Inset: Cd(AlC)2 (No. 164); ML-estimated in-plane lattice constant = 2.910 Å.